Surrogate-model predictions for possibly hypothetical materials (not simulated directly)

formula & space group & method & visible light transmission (VLT) through a 10 nm film [%] \\
\hline
Zr2Co3AuSn4 & P-4m2 & ML-DFT (r2SCAN) & 25.0 \\
Hf$_4$Ti$_7$NbP$_6$C$_6$ & Immm, no. 71 & ML-DFT (r2SCAN) & 28.4 \\
dicalcium nitride (Ca$_2$N) & Pmmn, no. 59 & ML-DFT (r2SCAN) & 76.9 \\
ZrRh$_2$Zn & P4/mmm, no. 123 & ML-DFT (r2SCAN) & 15.6 \\
Ba2MgCu & R3m & ML-r²SCAN+rVV10 & 51.9 \\
BiCaMg & I4/mmm, no. 139 & ML-DFT (r2SCAN) & 28.2 \\
La3Ru2In2Ge4 & Immm & ML-DFT (r2SCAN) & 24.6 \\
BaRhGe2 & Cmcm & ML-DFT (r2SCAN) & 41.3 \\
Au$_5$Ge & R32, no. 155 & ML-DFT (r2SCAN) & 24.1 \\
Y$_3$MgAl$_8$ & R3m, no. 160 & ML-DFT (r2SCAN) & 14.5 \\
AuTiTe$_3$ & P2$_1$/m, no. 11 & ML-r²SCAN+rVV10 & 34.7 \\
Zr$_4$AgAu & Pmmm, no. 47 & ML-DFT (r2SCAN) & 18.5 \\
ZnTiIr$_4$Al$_2$ & I4$_1$/amd, no. 141 & ML-DFT (r2SCAN) & 21.8 \\
Sr$_3$IrGe$_3$ & Cmcm, no. 63 & ML-DFT (r2SCAN) & 30.9 \\
Ag$_4$GeSc$_3$Te$_8$ & R$\bar{3}$m, no. 166 & ML-r²SCAN+rVV10 & 31.6 \\
Nb$_5$AlZn$_2$Au & P4/mcc, no. 124 & ML-DFT (r2SCAN) & 19.4 \\
Y$_2$Pt & Pnma, no. 62 & ML-DFT (r2SCAN) & 31.9 \\
Ti$_5$Mn$_{15}$Cr$_4$C$_{12}$ & C2/m, no. 12 & ML-DFT (r2SCAN) & 19.4 \\
Hf2WB6 & P6/mmm & ML-DFT (r2SCAN) & 32.0 \\
La$_2$Pd$_3$AuGe$_4$ & P$\bar{4}$m2, no. 115 & ML-DFT (r2SCAN) & 34.4 \\
NiPd$_5$Cu$_4$ & P4/mmm, no. 123 & ML-DFT (r2SCAN) & 25.7 \\
Ag$_2$AuZn$_2$ & I4mm, no. 107 & ML-DFT (r2SCAN) & 38.0 \\
Sc$_4$BiN$_2$ & Cmcm, no. 63 & ML-DFT (r2SCAN) & 43.7 \\
La$_3$Sc$_4$Ni$_4$ & Immm, no. 71 & ML-DFT (r2SCAN) & 24.6 \\
zinc monoantimonide (ZnSb) & P$\bar{1}$, no. 2 & ML-DFT (r2SCAN) & 22.0 \\
Hf$_2$RuB$_8$ & P4/mmm, no. 123 & ML-DFT (r2SCAN) & 30.4 \\
InSnSbS & R3m, no. 160 & ML-r²SCAN+rVV10 & 29.3 \\
Sr$_2$Rh$_4$Ga$_3$Fe & P$\bar{4}$m2, no. 115 & ML-DFT (r2SCAN) & 25.3 \\
Zr3Mn3CuNiIr & Cmmm & ML-DFT (r2SCAN) & 20.1 \\
Sr2Mn4Te3Sn & P-4m2 & ML-DFT (r2SCAN) & 45.8 \\
RhN & P63/mmc & ML-DFT (r2SCAN) & 22.2 \\
Cu3V2Si3 & P63/mcm & ML-DFT (r2SCAN) & 22.6 \\